Estimates, from a fitted model

ML-estimated electron effective mass [m₀]
NdTa4Zn8GaO21 is 0.66
Pb0.98Eu0.02Te is 0.057